Estimates, from a fitted model

For each compound: ML-estimated band gap [electron volts]; ML-estimated atomic volume [Å³]; ML-estimated modulus of rigidity [gigapascals]; ML-estimated formation energy [eV/atom]; ML-estimated characteristic Debye temperature [K]
Cs5Sb5Se12 1.61, 35.3, 8.0, -0.72, 128
Sn3SiS6Cl 2.15, 24.6, 13.9, -0.66, 207
Y0.6Tb0.4VO4 3.56, 13.45, 51, -3.18, 443
Ca2YGaSe5 2.37, 25.4, 24.0, -1.77, 249
KCr7Se11 0.71, 20.7, 30.1, -0.78, 255
Sb8Pb2.96Cd0.04S15 1.52, 24.6, 16.7, -0.33, 196
Hf0.9Zr0.1S2 1.86, 22.4, 26.5, -1.77, 234
CsCu0.92Cd0.08Cl3 2.14, 27.4, 7.9, -1.46, 159
K2.94Na0.06As 0.95, 37.2, 6.8, -0.48, 193
ZnCu2SiN4 1.80, 10.81, 67, -0.18, 499
FeNiO3 1.64, 9.67, 80, -1.45, 557
InP0.9Sb0.1 1.12, 26.2, 32.0, -0.32, 286
orthorhombic In0.05Bi0.95SBr (Pnma) 1.86, 26.8, 12.8, -0.58, 149
Si2O3 (P-31c) 5.77, 13.28, 36.9, -2.77, 496
GdTmMnSe5 0.98, 24.0, 26.1, -1.57, 214
EuSc2S2.27Se1.73 1.60, 22.7, 36.1, -2.18, 288
PbTa2As2O11 3.59, 14.51, 43.6, -2.17, 337
NaCrAsSe3 1.21, 23.7, 16.2, -0.66, 212
AlMg2NaS4 4.47, 21.2, 21.4, -1.58, 362
Li2Sr0.97Ba0.03SnS4 3.11, 22.1, 21.3, -1.42, 288
Pr2Ta2O7F2 4.09, 13.46, 62, -3.60, 379
RbB15 0.87, 8.75, 149, -0.11, 1056
BaAlH5 3.65, 12.15, 25.8, -0.39, 375
AlBi(SeO3)3 4.16, 14.14, 27.2, -1.41, 296